Compound  Symmetry  Method  G [GPa]
Ba2Hf3O8  C2/m, No. 12  ML-r2SCAN+rVV10  42.7
EuMn7In7Br2Cl28  P2_1/c, No. 14  ML-DFT-r2SCAN  8.3